Provenance: each value below was estimated by a machine-learned model emulating the named method, and none was calculated or measured. Some random noise has been added.

The pair stabilization energy (energy saved by combining two neutral defects into a neutral complex) for an interstitial Ru atom directly beside Ca on the Ge sublattice in germanium, according to estimated HSE06, is 2.3 eV.
Q: What is the estimated HSE06 binding energy for a single P atom replacing Al with a single Mn atom replacing Al as its nearest neighbour in rhombohedral LaAlO3 (remark: all defects neutral)? A: 1.2 eV.
For Ti-ended aluminium diboride-type TiB2(0001) covered first with 1.4e15 C atoms per square centimetre and then with Au(111) (remark: not checked against measurements), the relaxed separation work at the estimated r2SCAN level of theory is 0.7 J/m2.
The value we adopt for the estimated HSE06 neutral-pair binding energy of substitutional Se on the O site in the first coordination shell of the Sb-on-O substitution in rutile SnO2 is about -0.1 eV.
